Calculated results with some random noise added

- HfZrO4 (space group Pc), vacant O site beside a vacant Hf site, an ordered alloy: approximate HSE06 ε(-2/-3) referenced to the valence band edge 4.57 eV
- wurtzite GaN (space group P63mc), vacancy on the N site beside a Ga vacancy: approximate HSE06 -1/-2 ionization level above the VBM 1.37 eV
- wurtzite AlN, B_Al-Si_Al pair: approximate HSE06 thermodynamic +1/0 level above the valence band 4.82 eV
- monoclinic HfO2, interstitial H atom and Ba occupying one Hf site side by side: approximate HSE06 ε(-1/-3) − E_V 4.7 eV
- α-quartz SiO2 (space group P3221), Ga in place of one Si atom paired with Mg on the Si site: approximate HSE06 (-1/-2) level measured from the valence band maximum 2.96 eV
- α-Al2O3, substitutional C on the Al sublattice: approximate HSE06 +1/0 charge-state transition energy above the VBM 4.66 eV
- 4H-SiC (space group P63mc), O_i interstitial beside Si at a C site: approximate HSE06 transition level above valence band (+2/0) 2.23 eV